Estimated by a model fitted to DFT

Formula & Space group & System & Method & Migration barrier [eV] \\
\hline
lanthanum aluminium oxide (LaAlO₃) & R-3c & Taᵢ diffusion, rhombohedral, q = +3 & surrogate r²SCAN & 1.91 \\
carborundum (SiC) & F-43m & Moᵢ diffusion, 3C, q = +3 & surrogate r²SCAN & 2.59 \\
Al2O3 & C2/m & Nb migration by the interstitial mechanism, θ-phase, charge +5 & estimated r²SCAN & 2.16 \\
ZrO2 & P21/c & Sb migration by the interstitial mechanism, monoclinic, charge +3 & estimated r²SCAN & 2.37 \\